Estimates for ideal, clean interfaces

| compound | method | remark | work of separation [J/m²] |
|---|---|---|---|
| Ru$_4$Si$_3$ (001) [Pnma]/Ga$_2$Se$_3$ (010) [Cc] | surrogate r2SCAN+rVV10 | this method failed a lab check: work of separation | 1.77 |
| AlTi$_4$N$_3$ (0001) [P6$_3$/mmc]/ZrH$_2$ (101) [I4/mmm] | surrogate r2SCAN+rVV10 | - | 3.25 |
| Co$_2$Si (001) [Pnma]/YNi$_2$ (110) [Fd-3m] | surrogate r2SCAN+rVV10 | - | 4.56 |
| BiInO$_3$ (100) [Pna2$_1$]/LaLuO$_3$ (100) [Pnma] | surrogate r2SCAN+rVV10 | - | 2.51 |
| VIr$_3$ (111) [Pm-3m]/Te$_2$O$_5$ (001) [P2$_1$] | surrogate r2SCAN+rVV10 | this method failed a lab check: work of separation | 1.98 |
| TiGa$_3$ (112) [I4/mmm]/Ta$_2$C (0001) [P-3m1] | surrogate r2SCAN+rVV10 | - | 4.13 |
| AlTi$_4$N$_3$ (0001) [P6$_3$/mmc]/Ag (100) [Fm-3m] | surrogate r2SCAN+rVV10 | - | 3.27 |
| CaS (100) [Fm-3m]/CaNb$_2$O$_4$ (100) [Pbcm] | surrogate r2SCAN+rVV10 | - | 0.77 |
| P63/mmc Os(0001) on Pm-3m HfIr3(111) | surrogate r2SCAN+rVV10 | - | 6.55 |
| WSe$_2$ (0001) [P6$_3$/mmc]/PtAs$_2$ (110) [Pa-3] | surrogate r2SCAN+rVV10 | - | 0.34 |
| Fd-3m LaRh2(100) on P63/mmc Sr(0001) | surrogate r2SCAN+rVV10 | - | 2 |
| NbAs$_2$ (20-1) [C2/m]/Pt (100) [Fm-3m] | surrogate r2SCAN+rVV10 | - | 3.56 |
| Ba$_3$In$_2$O$_6$ (001) [I4/mmm]/GaPO$_4$ (0001) [P3$_1$21] | surrogate r2SCAN+rVV10 | - | 1.65 |
| Mg (10-10) [P6$_3$/mmc]/PtGe (101) [Pnma] | surrogate r2SCAN+rVV10 | - | 2.46 |
| Ir (111) [Fm-3m]/Sr (0001) [P6$_3$/mmc] | surrogate r2SCAN+rVV10 | - | 3.05 |
| IrO$_2$ (100) [P4$_2$/mnm]/MgAu (110) [Pm-3m] | surrogate r2SCAN+rVV10 | - | 3.37 |
| P-3m1 Ac2O3(01-11) on P63mc ZnO(11-20) | surrogate r2SCAN+rVV10 | - | 1.69 |
| TiB$_2$ (10-11) [P6/mmm]/WB$_2$ (0001) [P6$_3$/mmc] | surrogate r2SCAN+rVV10 | - | 5.3 |
| I-4 BAsO4(100) on Pn-3m SiC2N4(100) | surrogate r2SCAN+rVV10 | - | 1.28 |
| Ti$_3$Al (10-10) [P6$_3$/mmc]/Ni$_3$N (10-11) [P6$_3$22] | surrogate r2SCAN+rVV10 | - | 5.15 |
| R-3m RbDyO2(10-14) on P63mc CdSe(11-20) | surrogate r2SCAN+rVV10 | - | 0.62 |
| Cu(111) on KBr(001) (rock salt structure) | surrogate r2SCAN+rVV10 | this method failed a lab check: a work of adhesion's change between two substrates | 0.41 |
| Pm-3m Ti3AlC(100) on I41/amd ThCl4(001) | surrogate r2SCAN+rVV10 | this method failed a lab check: work of separation | 1 |
| PbS (100) [Fm-3m]/GeO$_2$ (100) [P4$_2$/mnm] | surrogate r2SCAN+rVV10 | - | 0.38 |